Assume the ML-estimated thermal conductivity κ of Ba6Al4BiAs9 is 0.8 W/m·K.
Assume the ML-estimated thermal conductivity κ of Pr3Cd2Bi6 is 3.1 W/m·K.